Estimated by a model fitted to DFT

Compound  Case  Method  Remark  Result
m-HfO₂  Mo-for-Hf substitution complexed with a F-for-O substitution  ML-estimated HSE06  shallow levels aren't counted  transition level above valence band (+3/+2) 2.28 eV
4H-SiC  Cl interstitial complexed with a P-for-C substitution  surrogate HSE06  -  binding energy (positive if they attract) (P_C(+1) + Cl_i(-1) → P_C–Cl_i(0)) 0.56 eV